- Al1 B2 Ni6 [Immm]: ML-r2SCAN meta-GGA (remark: probably metallic, and in good metals electrons carry most of the heat) lower limit of lattice thermal conductivity 1.68 W/m·K
- Dy4 Ni2 Pt1 [R-3m]: ML-r2SCAN meta-GGA (remark: probably metallic, and in good metals electrons carry most of the heat) lower limit of lattice thermal conductivity 0.478 W/m·K
- As4 Sc2 Y1 Zr1 [P2/m]: ML-r2SCAN meta-GGA (remark: probably metallic, and in good metals electrons carry most of the heat) lower limit of lattice thermal conductivity 0.91 W/m·K
- Al5 Ba5 Sb1 [P-6m2]: ML-r2SCAN meta-GGA (remark: probably metallic, and in good metals electrons carry most of the heat) lower limit of lattice thermal conductivity 0.438 W/m·K
- YSi6Ni5Pt3 [Pmma]: ML-r2SCAN meta-GGA (remark: probably metallic, and in good metals electrons carry most of the heat) lower limit of lattice thermal conductivity 1.13 W/m·K
- Mg3Si [Pmmn]: ML-r2SCAN meta-GGA (remark: probably metallic, and in good metals electrons carry most of the heat) lower limit of lattice thermal conductivity 1.05 W/m·K
- Br7 Fr1 Ir2 [Pnma]: ML-r2SCAN+U lower limit of lattice thermal conductivity 0.279 W/m·K
- Sc6Zn3Ga7Ir [P6/mmm]: ML-r2SCAN meta-GGA (remark: probably metallic, and in good metals electrons carry most of the heat) lower limit of lattice thermal conductivity 0.98 W/m·K
- Al1 Au2 In4 Ru2 Sc2 Sn3 [I4mm]: ML-r2SCAN meta-GGA (remark: probably metallic, and in good metals electrons carry most of the heat) lower limit of lattice thermal conductivity 0.634 W/m·K
- TaRe2Ni [Ama2]: ML-r2SCAN meta-GGA (remark: probably metallic, and in good metals electrons carry most of the heat) lower limit of lattice thermal conductivity 0.98 W/m·K
- Pd4 Si3 Sn1 [Pm]: ML-r2SCAN meta-GGA (remark: probably metallic, and in good metals electrons carry most of the heat) lower limit of lattice thermal conductivity 0.90 W/m·K
- Al2 Hf1 O8 Sr3 [P-3m1]: ML-r2SCAN+U lower limit of lattice thermal conductivity 1.25 W/m·K